Surrogate-model predictions for materials that may not exist (not simulated directly)

We ran ML-r2SCAN on Cd dissolved in W at 700 K and found that its grain boundary segregation free energy is -1.44 eV.
We ran ML-r2SCAN on Cl dissolved in Ag at 700 K and found that its grain boundary segregation free energy is -0.48 eV.